Machine-learning estimates for materials that may not exist (not first-principles results).

According to ML-HSE, Hf1 Mo2 O8 in Cmm2, No. 35 has an estimated band gap of 3.84 eV.

At the ML-HSE level, a Te substitutional on O in rooseveltite (BiAsO₄) (remark: further charges may be stable) shows a transition level above valence band (+1/0) of 2.17 eV.

According to ML-r2SCAN+rVV10, the Ni (111)/1L MoS₂ junction has a unrelaxed work of separation of 1.46 J/m².

According to ML-HSE06+SOC, the In₀.₅₆₂₅Ga₀.₄₃₇₅P/In₀.₃₁₂₅Al₀.₆₈₇₅P heterojunction on GaAs(001) (remark: this method failed a lab check) has a hole barrier from the first layer into the second of 0.34 eV.

According to ML-r²SCAN, BaLaV4Mo2N9 in P-3m1 has a formation energy of -1.05 eV/atom.

According to ML-r²SCAN, Co₇₁Ti₁₂Fe₁₀Ta₇ glass (remark: a learned potential made the glass) has a density of 9.08 g/cm³.

According to ML-r²SCAN, CaRhAl4 in Pmma has a formation energy of -0.60 eV/atom.

At the ML-r²SCAN level, Na in Ag at 600 K shows a free energy of segregation to grain boundaries of -0.25 eV.

At the ML-r²SCAN level, KYSiS4 in P21 shows a hole mass of 1.41 m_e.

According to ML-r2SCAN+rVV10 with HSE06 band edges, cubic AcH₂ (110) on top of monoclinic ZrO₂ (110) (remark: this method failed a lab check) has an electron barrier of 0.68 eV.

According to ML-r²SCAN, the La2 O13 Ti5(0 0 1) surface in P2, No. 3 has an ionization potential of 6.90 eV.

At the ML-r²SCAN level, Cs1 Ir1 O4 in I4₁/a, No. 88 shows an electron effective mass of 9.6 m_e.

According to ML-RPBE, the In5 Pd2 Zn1(1 0 0) surface in Pnnm, No. 58 has an adsorption energy of S by RPBE of -0.61 eV.

According to ML-r2SCAN+rVV10, the Ge1 Mn1 Sb2(1 0 0) surface in I4̄2d, No. 122 (from the bulk band edges) has an ionization potential of 4.83 eV.

According to ML-r²SCAN, F5 Pb1 Rb1 in C2/c, No. 15 has an electron effective mass of 1.05 m_e.

At the ML-r²SCAN level, the Ge1 Sc1 Tc1(101̄0) surface in P6̄2m, No. 189 shows a surface energy of 1.96 J/m2.